Calculated results with some random noise added

Compound	Space group	System	Theory	Remark	Result
ordered Hf<sub>0.5</sub>Zr<sub>0.5</sub>O<sub>2</sub>	Pc	pair made of a lanthanum atom occupying a hafnium lattice site and a titanium atom occupying a hafnium lattice site, long-range-ordered alloy	approximate HSE06	-	complex binding energy for (La<sub>Hf</sub>-Ti<sub>Hf</sub>) (q = -1) formed from La<sub>Hf</sub> (q = -1) + Ti<sub>Hf</sub> (q = 0) (positive means attraction) 0.5 eV
hafnium(IV) oxide	Pca2<sub>1</sub>	pair made of an aluminum atom occupying a hafnium lattice site and an aluminum atom occupying a hafnium lattice site	approximate HSE06	the host may rearrange around Al_Hf–Al_Hf(0)	complex binding energy for neutral pair from neutral constituents (positive means attraction) 0.91 eV
4H-SiC	P63mc	vanadium (V, which isn't a vacancy) on Si's site next to a vacancy of C	approximate HSE06	-	complex binding energy for Fermi energy at the valence band edge (positive means attraction) -0.51 eV
α-quartz SiO2	P3221	Ga on Si's site next to interstitial K	approximate HSE06	-	complex binding energy for neutral pair from neutral constituents (positive means attraction) 6.97 eV
bixbyite In2O3	Ia-3	Al on In's site next to Zn on In's site	approximate HSE06	-	complex binding energy for (Al<sub>In</sub>-Zn<sub>In</sub>) (q = -1) formed from Al<sub>In</sub> (q = 0) + Zn<sub>In</sub> (q = -1) (positive means attraction) 0.44 eV
α-Al2O3	R-3c	C on O's site next to Zr on Al's site	approximate HSE06	-	complex binding energy for (C<sub>O</sub>-Zr<sub>Al</sub>) (q = +2) formed from C<sub>O</sub> (q = +1) + Zr<sub>Al</sub> (q = +1) (positive means attraction) 0.25 eV
zinc monoxide	-	pair made of a sodium atom occupying a zinc lattice site and a zinc self-interstitial	approximate HSE06	Na_Zn–Zn_i(+1) has rearranged away from the named sites; a level of Na_Zn may be missing	complex binding energy for (Na<sub>Zn</sub>-Zn<sub>i</sub>) (q = +1) formed from Na<sub>Zn</sub> (q = -1) + Zn<sub>i</sub> (q = +2) (positive means attraction) 2.49 eV
HfSiO4	I41/amd	F on O's site next to a vacancy of Hf	approximate HSE06	the host may rearrange around F_O–v_Hf(+2); a lower state of F_O–v_Hf(+2) may be missing; the host may rearrange around v_Hf(+2)	complex binding energy for Fermi energy at the valence band edge (positive means attraction) 0.55 eV
zinc monoselenide	-	pair made of an aluminum atom occupying a zinc lattice site and an aluminum atom occupying a zinc lattice site	approximate HSE06	-	complex binding energy for Fermi energy at the valence band edge (positive means attraction) -0.81 eV
gallium mononitride	-	pair made of a sulfur atom occupying a nitrogen lattice site and the hydrogen interstitial	approximate HSE06	-	complex binding energy for Fermi energy at the valence band edge (positive means attraction) -0.38 eV
beta-gallium sesquioxide	C2/m	pair made of the hydrogen interstitial and an oxygen self-interstitial	approximate HSE06	-	complex binding energy for Fermi energy at the conduction band edge (positive means attraction) 1.67 eV
2H-moly disulfide	-	pair made of a carbon atom occupying a sulfur lattice site and a sulfur monovacancy	approximate HSE06	-	complex binding energy for (C<sub>S</sub>-V<sub>S</sub>) (q = 0) formed from C<sub>S</sub> (q = 0) + V<sub>S</sub> (q = 0) (positive means attraction) 1.45 eV
InGaZnO4	P2/m	Zn on Ga's site next to interstitial H, an ordered alloy	approximate HSE06	-	complex binding energy for Fermi energy at mid-gap (positive means attraction) 0.3 eV
elemental silicon	-	pair made of a substitutional platinum impurity and the sodium interstitial	approximate HSE06	-	complex binding energy for (Pt<sub>Si</sub>-Na<sub>i</sub>) (q = -1) formed from Pt<sub>Si</sub> (q = -1) + Na<sub>i</sub> (q = +1) + e⁻ (positive means attraction) 0.49 eV
germanium	-	pair made of a substitutional bismuth impurity and the oxygen interstitial	approximate HSE06	-	complex binding energy for neutral pair from neutral constituents (positive means attraction) 0.26 eV
gallium monoarsenide	-	pair made of gallium on the arsenic site and a magnesium atom occupying a gallium lattice site	approximate HSE06	-	complex binding energy for Fermi energy at mid-gap (positive means attraction) 0.23 eV
disilicon dinitride oxide	Cmc2<sub>1</sub>	pair made of a phosphorus atom occupying a silicon lattice site and the hydrogen interstitial	approximate HSE06	-	complex binding energy for neutral pair from neutral constituents (positive means attraction) 3.7 eV
β-trisilicon tetranitride	-	pair made of a boron atom occupying a silicon lattice site and the oxygen interstitial	approximate HSE06	B_Si–O_i(0) can rearrange into a lower defect; B_Si–O_i can rearrange into a lower defect	complex binding energy for neutral pair from neutral constituents (positive means attraction) 1.22 eV
rutile titanium(IV) oxide	P4<sub>2</sub>/mnm	pair made of an aluminum atom occupying a titanium lattice site and a niobium atom occupying a titanium lattice site	approximate HSE06	sensitive to the host's soft mode	complex binding energy for (Al<sub>Ti</sub>-Nb<sub>Ti</sub>) (q = 0) formed from Al<sub>Ti</sub> (q = -1) + Nb<sub>Ti</sub> (q = +1) (positive means attraction) -0.02 eV
m-zirconium(IV) oxide	-	pair made of a niobium atom occupying a zirconium lattice site and the fluorine interstitial	approximate HSE06	Nb_Zr–F_i can rearrange into a lower defect; F_i can rearrange into a lower defect	complex binding energy for (Nb<sub>Zr</sub>-F<sub>i</sub>) (q = -2) formed from Nb<sub>Zr</sub> (q = -1) + F<sub>i</sub> (q = -1) (positive means attraction) 0.12 eV